Values estimated by a neural network (not simulated directly).

an ML model of the study of adsorption in HSE06 (starting from r2SCAN's structures) run on Pd4ScP2(100) surface [P42/mnm] finished: adsorption energy of O by HSE06 = -0.8 eV